| Crystal | Method | Remark | Formation energy per atom [eV atom⁻¹] |
|---|---|---|---|
| Si0.84Y0.16OxNy glass (N/(N+O) = 0.09) | ML-r2SCAN meta-GGA | a learned potential made the glass | -2.84 |
| Ga0.8Al0.15Ti0.05OxNy glass (N/(N+O) = 0.3) | ML-r2SCAN meta-GGA | a learned potential made the glass | -1.90 |
| amorphous Sb oxide | ML-r2SCAN meta-GGA | a learned potential made the glass | -1.75 |
| Sr0.38Si0.35Al0.27O1.485 glass | ML-r2SCAN meta-GGA | a learned potential made the glass | -3.17 |